Estimates for ideal, clean interfaces

Within estimated r2SCAN+rVV10, Ir(001) on HfN(110) (remark: this method has passed no lab check, and failed one on pairs that react) is found to have a work of separation of 5.27 J/m^2. cubic FeCo(110) on top of monoclinic Cu2GeSe3(010) was studied in estimated r2SCAN+rVV10 (remark: this method failed a lab check: work of separation), where its work of separation equals 2.32 J/m^2. cubic TbZn(100) on top of cubic NdCd(111) was studied in estimated r2SCAN+rVV10, where its work of separation equals 2.51 J/m^2. Within estimated r2SCAN+rVV10, Pm-3m CoAl(100) on Pm-3n Mo3Ge(100) is found to have a work of separation of 5.74 J/m^2. cubic ScPt3(100) on top of cubic AlAs(100) was studied in estimated r2SCAN+rVV10 (remark: this method failed a lab check: work of separation), where its work of separation equals 3.45 J/m^2. I4/mmm NbPd3(101) on P63/mmc Zn(0001) was studied in estimated r2SCAN+rVV10, where its work of separation equals 3.21 J/m^2. Within estimated r2SCAN+rVV10, orthorhombic Cu3Sn(001) on top of hexagonal YbSi2(11-20) is found to have a work of separation of 1.37 J/m^2. tetragonal Nb5Ge3(110) on top of tetragonal Hf3Ge2(110) was studied in estimated r2SCAN+rVV10, where its work of separation equals 3.96 J/m^2. cubic Rh2P(110) on top of cubic NaF(100) was studied in estimated r2SCAN+rVV10 (remark: this method failed a lab check: work of separation), where its work of separation equals 0.32 J/m^2. F-43m GaN(110) on Cmc21 Sr2Nb2O7(010) was studied in estimated r2SCAN+rVV10, where its work of separation equals 0.79 J/m^2. hexagonal Pt2B(0001) on top of hexagonal V2AlC(0001) was studied in estimated r2SCAN+rVV10, where its work of separation equals 5.59 J/m^2. orthorhombic PdGe(111) on top of trigonal ZrS2(0001) was studied in estimated r2SCAN+rVV10 (remark: this method failed a lab check: work of separation), where its work of separation equals 0.89 J/m^2. Within estimated r2SCAN+rVV10, cubic ZrRu(110) on top of tetragonal BaSe3(101) (remark: this method failed a lab check: work of separation) is found to have a work of separation of 2.83 J/m^2. P6/mmm CoSn(10-10) on P63/mmc ZrNi3(10-10) was studied in estimated r2SCAN+rVV10, where its work of separation equals 4.07 J/m^2. cubic Ti3AlC(111) on top of cubic NaBr(110) was studied in estimated r2SCAN+rVV10 (remark: this method failed a lab check: work of separation), where its work of separation equals 0.8 J/m^2. Pnma Ni3B(010) on P-3m1 MgBe2N2(0001) was studied in estimated r2SCAN+rVV10 (remark: this method failed a lab check: work of separation), where its work of separation equals 2.27 J/m^2. Within estimated r2SCAN+rVV10, cubic Sc3InN(100) on top of cubic HgPo(100) is found to have a work of separation of 2.86 J/m^2. cubic HfN(100) on top of orthorhombic ZnSiN2(100) was studied in estimated r2SCAN+rVV10 (remark: this method failed a lab check: work of separation), where its work of separation equals 2.44 J/m^2. tetragonal CuInS2(110) on top of orthorhombic ZnAs(010) was studied in estimated r2SCAN+rVV10, where its work of separation equals 0.8 J/m^2. hexagonal ZnO(11-20) on top of orthorhombic LaInO3(110) was studied in estimated r2SCAN+rVV10, where its work of separation equals 1.63 J/m^2. cubic MgPd(111) on top of hexagonal PrBr3(10-10) was studied in estimated r2SCAN+rVV10 (remark: this method failed a lab check: work of separation), where its work of separation equals 0.53 J/m^2. cubic Li2S(110) on top of tetragonal Ga2AsP(100) [zincblende (110)] was studied in estimated r2SCAN+rVV10, where its work of separation equals 1.3 J/m^2. Cmcm HfGe2(021) on P6/mmm LaGa2(0001) was studied in estimated r2SCAN+rVV10, where its work of separation equals 2.46 J/m^2. orthorhombic SrBi2Ta2O9(100) on top of cubic MgSc2S4(100) was studied in estimated r2SCAN+rVV10, where its work of separation equals 1.5 J/m^2.